Surrogate-model predictions for real and hypothetical materials:

ML-DFT-r2SCAN predicts that tetragonal Ce-Ho-In-Cu compound CeHo7In4Cu8 [#123] has an intraband plasma frequency of 3.08 eV.
ML-DFT-r2SCAN gives tetragonal Ca6Pd2OBr [#82] an intraband plasma frequency of 2.25 eV.